# Predictions of a model fitted to DFT for possibly hypothetical materials (not simulated directly)

Formula & Space group & Method & Remark & Maximum zone-center phonon frequency (no LO-TO splitting) [1/cm] \\
\hline
Al$_{2}$Ga$_{4}$O$_{9}$ & F222 & ML-DFT (r2SCAN) & without LO-TO splitting & 805 \\
Ta3Nb6GeSb2 & Cm & ML-DFT (r2SCAN) & without LO-TO splitting & 251 \\
Pa$_{2}$GaC$_{2}$ & I4/mmm & ML-DFT (r2SCAN) & without LO-TO splitting & 652 \\
Tl$_{2}$Al$_{2}$W$_{3}$MoO$_{16}$ & P3m1 & ML-r2SCAN+rVV10 & without LO-TO splitting & 1053 \\
BiMg$_{3}$Al$_{5}$Te$_{9}$ & P1 & ML-DFT (r2SCAN) & without LO-TO splitting & 348 \\
Ca$_{4}$Zn$_{2}$CoGe$_{2}$O$_{12}$ & Imm2 & ML-PBEsol+U & without LO-TO splitting & 777 \\
InVO$_{3}$ & I4/mcm & ML-r2SCAN+U & without LO-TO splitting & 710 \\
TlFe(SeO$_{4}$)$_{2}$ & R$\bar{3}$ & ML-r2SCAN+U & without LO-TO splitting & 944 \\
K$_{2}$NaHgF$_{6}$ & P2$_{1}$/c & ML-DFT (r2SCAN) & without LO-TO splitting & 458 \\
CrBiO$_{3}$ & P1 & ML-hybrid DFT (HSE06) & without LO-TO splitting & 693 \\
ZnIn2GeAs4 & I-42m & ML-r2SCAN+rVV10 & without LO-TO splitting & 259 \\
CaYSc$_{4}$O$_{8}$ & Pmn2$_{1}$ & ML-DFT (r2SCAN) & without LO-TO splitting & 633 \\
Na$_{5}$MgSbO$_{6}$ & P$\bar{3}$1c & ML-DFT (r2SCAN) & without LO-TO splitting & 620 \\
KCeTl5Fe2Br14 & P21/c & ML-r2SCAN+U+rVV10 & without LO-TO splitting & 230 \\
Li$_{2}$O$_{2}$(Se$_{2}$O$_{5}$)(SeO$_{3}$)$_{2}$ & Pc & ML-DFT (r2SCAN) & without LO-TO splitting & 1030 \\
RbMnMo$_{2}$O$_{8}$ & C2/m & ML-r2SCAN+U & without LO-TO splitting & 981 \\
K$_{3}$Ga$_{3}$Cu$_{3}$Ag$_{8}$F$_{34}$ & P$\bar{1}$ & ML-DFT (r2SCAN) & without LO-TO splitting & 567 \\
Ca$_{2}$Co(SO$_{4}$)$_{2}$ClF$_{2}$·4H$_{2}$O & I4/m & ML-DFT (r2SCAN) & without LO-TO splitting & 3775 \\
SrCu3Sn4O12 & I-4 & ML-DFT (r2SCAN) & without LO-TO splitting & 683 \\
CsNaTe & Pnma & ML-r2SCAN+rVV10 & without LO-TO splitting & 168 \\
Ba$_{2}$FSbO$_{4}$·6H$_{2}$O & Cc & ML-DFT (r2SCAN) & without LO-TO splitting & 3770 \\
Na2Nb4O11 & Cc & ML-DFT (r2SCAN) & without LO-TO splitting & 928 \\
Sr$_{2}$SeF$_{2}$ & I4/mmm & ML-r2SCAN+rVV10 & without LO-TO splitting & 306 \\
BaPt$_{2}$O$_{6}$ & P$\bar{3}$1m & ML-DFT (r2SCAN) & without LO-TO splitting & 643 \\